Estimated by a model fitted to DFT

crystal	theory	remark	work of separation (WoS) [J m-2]
bcc Na(111)/SiO2(101) [I-42d] stack	ML-predicted r²SCAN+rVV10	this method failed a lab check: work of separation	2.43
B2 PrMg(111)/orthorhombic YGe(111) stack	ML-predicted r²SCAN+rVV10	-	1.84